Machine-learning estimates, not calculations

diamond, B in interstitial configuration in the +3 charge state by ML-estimated r2SCAN -> migration barrier 1.37 eV
monoclinic HfO2, extra N atom between lattice sites as a nearest neighbour of Ba at a site normally held by Hf by surrogate HSE06 -> complex binding energy for total charge -1 1.45 eV